| Compound | Space group | Method | Remark | Highest-frequency Γ mode without LO–TO splitting [cm-1] |
|---|---|---|---|---|
| HgZnF5 | C2/c | ML-r2SCAN meta-GGA | without LO-TO splitting | 518 |
| NiTi2O5 | Cmcm, No. 63 | ML-r2SCAN+U | without LO-TO splitting | 795 |
| Y3Bi2Se | P-3m1, No. 164 | ML-r2SCAN meta-GGA | without LO-TO splitting | 190 |
| As2TeS2 | Cc, No. 9 | ML-r2SCAN meta-GGA | without LO-TO splitting | 357 |
| Sr2Zn2O2TeSe | P3m1, No. 156 | ML-r2SCAN meta-GGA | without LO-TO splitting | 589 |
| Np3In2TeO12 | P2_1, No. 4 | ML-r2SCANh | without LO-TO splitting | 758 |
| Ba6Y7LuO18 | I4/mmm, No. 139 | ML-r2SCAN meta-GGA | without LO-TO splitting | 670 |
| VOF3 | P21/c | ML-r2SCAN+rVV10 | without LO-TO splitting | 1077 |
| Al4Sn3Mo2O16 | P2_1/c, No. 14 | ML-r2SCAN meta-GGA | without LO-TO splitting | 831 |
| PbF | P3m1, No. 156 | ML-r2SCAN+rVV10 | without LO-TO splitting | 267 |
| Ag6ClF5 | C2/m, No. 12 | ML-r2SCAN meta-GGA | without LO-TO splitting | 315 |
| La4As2O4S5 | P1 | ML-r2SCAN meta-GGA | without LO-TO splitting | 535 |